Neural-network predictions

[ML-DFT-r2SCAN] monoclinic MgNaO6SmW in P21, no. 4: binding energy of the electron polaron = 351 meV
[ML-DFT-r2SCAN] monoclinic C3Fe3Hf2Mn4 in C2/c, no. 15: lowest plasma frequency ω_p = 1.1 eV
[ML-r²SCAN+rVV10] NaAuGe2Te4 in P2/m: volume-normalized absorption cross section of a small nanosphere in water (700–1350 nm) = 3.7 μm²/μm³
[ML-r²SCAN+rVV10 shifted to the HSE06 gap] CsCl2 in C2/m: absorption coefficient at 589 nm from direct transitions = 0 per μm